Compound & Symmetry & Method & Speed of sound (transverse waves) [km/s] \\
\hline
Hf$_{3}$Pt$_{2}$Zn & No. 99 & ML-r2SCAN & 1.9 \\
LiMgCuSb & No. 216 & ML-r2SCAN & 2.0 \\
K$_{4}$Al$_{3}$Si$_{3}$O$_{12}$Cl & No. 218 & ML-r2SCAN & 4.0 \\
Ti7Fe7In2 & I-4m2 & ML-r2SCAN & 2.9 \\
MgAs2 & C2/m & ML-r2SCAN+rVV10 & 2.3 \\
ordered Ga$_{0.2}$Al$_{0.8}$P & No. 44 & ML-r2SCAN+rVV10 & 4.4 \\
Cu$_{2}$HgSnTeS$_{3}$ & No. 8 & ML-r2SCAN & 1.9 \\
Sc3Rh3As2Sn & P-62m & ML-r2SCAN & 2.8 \\
DyNi4Cd & F-43m, No. 216 & ML-r2SCAN & 2.6 \\
CaWSi4O11 & Pna21 & ML-r2SCAN+U & 3.3 \\
MoLaNi4Ge2 & P-6m2 & ML-r2SCAN & 2.5 \\
ScGaCuSn & No. 216 & ML-r2SCAN & 2.1 \\